Surrogate-model predictions

* Ag, Br(Ag) diffusing via V(Ag), fcc: ML-estimated r2SCAN migration barrier 0.61 eV
* In0.5Ga0.5As, with In and Ga in alternate (001) planes (the real alloy is mostly random), Mn_int carrying total charge +1: surrogate r2SCAN long-range migration barrier 0.35 eV
* zinc-blende ZnS, N in interstitial configuration [-3]: ML-estimated r2SCAN rate-limiting migration barrier 1.71 eV
* SiC, Ti substituting Si and migrating via a Si vacancy, q = -2, 3C: ML-predicted HSE06 long-range migration barrier 4.03 eV